Q: What does ML-r2SCAN give for Pd3Pb2Se2 [I213]?
A: The room-temperature resistivity is 59 μΩ-cm.

Q: What does ML-r²SCAN+rVV10 give for amorphous 81.5HfO<sub>2</sub>·12.7GeO<sub>2</sub>·5.8Nb<sub>2</sub>O<sub>5</sub> (remark: a learned potential made the glass)?
A: The per-atom formation energy is -3.38 eV atom⁻¹.

Task: estimate the ML-r2SCAN result for La in the Co matrix (T = 450 K).
Answer: ΔG<sub>seg</sub> (bulk → GB) -1.98 eV

Task: estimate the ML-r2SCAN result for Au and Al on each other's sites in AlAu2 [I4/mmm] (charge: 0).
Answer: formation energy of a close antisite pair 1.21 eV

Q: What does ML-r2SCAN give for an isolated Hf solute atom in silver?
A: The solution energy relative to the elemental solute is 0.55 eV.

Task: estimate the ML-r2SCAN result for Co<sub>4</sub>YBaP<sub>4</sub> [R3m, rhombohedral].
Answer: formation energy -0.89 eV atom⁻¹

Task: estimate the ML model of the study of a defect (r²SCAN, against HSE06's band edges, with one trapped carrier's self-interaction removed) result for substitutional Se on the N site in C<sub>11</sub>H<sub>19</sub>NO<sub>4</sub> [I-43m, cubic] (remark: further charges may be stable).
Answer: defect formation energy (DFE) with E<sub>F</sub> at the center of the band gap, under defect-favoring growth conditions 2.20 eV

Q: What does ML-HSE06 + spin-orbit coupling give for the Al<sub>0.0625</sub>Ga<sub>0.9375</sub>As<sub>0.4375</sub>Sb<sub>0.5625</sub>–Hg<sub>0.375</sub>Mg<sub>0.625</sub>S<sub>0.4375</sub>Se<sub>0.5625</sub> heterointerface, (001) orientation, at the in-plane lattice constant of GaSb (remark: this method failed a lab check)?
A: The valence band discontinuity ΔE<sub>v</sub> (positive if higher in the first layer) is 1.49 eV.

Task: estimate the ML-r2SCAN result for V<sub>6</sub>YAsO<sub>18</sub> [P-1, triclinic].
Answer: m<sub>e</sub>* 5.3 m₀

Q: What does an ML model of the study of adsorption in HSE06+D4 (starting from r²SCAN's structures) give for the (010) Ag<sub>2</sub>VAlF<sub>7</sub> surface [Pbam, orthorhombic]?
A: The energy change on hydrogen adsorption using the HSE06 hybrid functional with Grimme's D4 dispersion is 0.23 eV.

Task: estimate the ML-r2SCAN result for PtBi2 on β-Ga2O3(001).
Answer: interfacial energy 1.47 J m⁻²

Task: estimate the ML-r²SCAN+rVV10 result for the (110) surface of SrBiS2F [P4/nmm] (from the bulk band edges).
Answer: ionisation energy 4.94 eV

Task: estimate the ML-r²SCAN with HSE06's shift result for amorphous Ta<sub>0.65</sub>Y<sub>0.19</sub>Al<sub>0.16</sub>O<sub>1.7</sub>N<sub>0.3</sub> (remark: a learned potential made the glass; this method failed a lab check).
Answer: estimated Tauc gap 4.00 eV

Q: What does ML-HSE06 give for Ta<sub>4</sub>HgS<sub>8</sub> [P6<sub>3</sub>/mmc, hexagonal]?
A: The estimated VBM–CBM gap is 0.00 eV.

Task: estimate the ML-r²SCAN with HSE06 band edges result for Ru on Si's site in Cu2MgSiS4 [Pmn21] (in the growth that favours it most) (remark: further charges may be stable).
Answer: midgap formation energy 2.26 eV

Q: What does ML-r2SCAN give for Pd<sub>5</sub>In<sub>6</sub>S<sub>15</sub>O<sub>4</sub> [P3m1, trigonal]?
A: The m<sub>h</sub>* is 2.12 m₀.

Task: estimate the ML model of a dielectric-dependent hybrid + spin-orbit coupling result for the PbHfO<sub>3</sub>–CaSnO<sub>3</sub> heterointerface, (001) orientation, at the in-plane lattice constant of K<sub>0.5</sub>Ag<sub>0.5</sub>SbO<sub>3</sub> (remark: this method failed a lab check).
Answer: valence band discontinuity ΔE<sub>v</sub> (positive if higher in the first layer) 1.59 eV

Task: estimate the ML-r2SCAN result for Al<sub>4</sub>Cu<sub>9</sub>Ba [I4/mcm, tetragonal].
Answer: formation energy -0.21 eV atom⁻¹

Task: estimate the ML-r2SCAN result for Mo<sub>11</sub>Ti<sub>3</sub>Li<sub>4</sub>Cs<sub>6</sub>O<sub>44</sub> [P321, trigonal].
Answer: mean κ<sub>lat</sub> at 300 K with no phonon–isotope scattering (r2SCAN phonon BTE) 0.59 W m⁻¹ K⁻¹

Task: estimate the ML-r2SCAN result for the (110) FeRuTi surface [Cmcm, orthorhombic].
Answer: work function Φ 3.96 eV

Q: What does ML-r2SCAN give for ScRu on Si(111)?
A: The interfacial energy is -0.72 J m⁻².

Q: What does ML-r2SCAN give for amorphous SiO<sub>2</sub>/HfO<sub>2</sub> with a mixed-oxide dipole layer (50% La, 50% Sc) (remark: a learned potential made the glass; this method failed a lab check; the HfO2 is largely crystalline)?
A: The threshold voltage shift is -0.418 V.

Q: What does ML-r²SCAN+rVV10 with HSE06 band edges give for Tl(0001) on ZnWO4(010) (wolframite structure)?
A: The n-type Schottky barrier is 0.40 eV.

Q: What does ML-r2SCAN give for Mo<sub>14</sub>Al<sub>7</sub>Nb<sub>3</sub>Ti<sub>21</sub>N<sub>25</sub> [R3m, rhombohedral]?
A: The formation energy is -1.29 eV atom⁻¹.